Surrogate-model predictions

Q: What does ML-predicted DFT-HSE06 give for Si-vacancy-assisted migration of Si-site H in 4H-carborundum [P6_3mc] (q=-1)?
A: The migration barrier is 4.69 eV.

Task: estimate the surrogate DFT-HSE06 result for S on O's site next to interstitial Ni in monoclinic HfO2 [P21/c] (remark: shallow levels aren't counted).
Answer: transition level above valence band (+8/+6) 0.56 eV